Estimates, from a fitted model

One useful number: Mg₀.₆Ru₀.₄B₂ (space group P6/mmm) has an ML-estimated a-axis length of 3.870 Angstrom.

Keep in mind that the ML-estimated bulk modulus of Ni₃Au is 155 gigapascals.

Typical value at room temperature, ML-estimated high-frequency dielectric constant of LaAs0.8P0.2: 10.8

In contrast, Nb2GaBr5 [I4/mcm] has an ML-estimated lattice parameter a of 9.5 Å.

Among its properties, Gd₃SmNiS₇ has an ML-estimated band gap of 1.1 electron volts.

In what follows, the ML-estimated static dielectric constant of I₅Sb is taken as 8.2.

Short answer: ML-estimated Vickers hardness of ScPt2Al is 14 GPa.

In addition, the ML-estimated band gap of AgB₃P₂S₁₀ is 2.1 electron volts.

The ML-estimated band gap of LiAl(GeS₃)₂ lies near 3.4 electronvolts.

Chapter 3 focuses on YBaMo2O8, with an ML-estimated atomic volume of 16.23 Å³.

Reminder to self: ML-estimated thermal conductivity of Ba4Hf3O10 (I4/mmm) = 4.47 W/(m K).

Exercise 4. Use the fact that the ML-estimated index of refraction of SrBaP₂O₇ is 1.6.